compound & space group & functional & universal anisotropy \\
\hline
Mo$_{2}$NbS$_{2}$Se$_{4}$ & R3m & ML-r2SCAN+rVV10 & 5 \\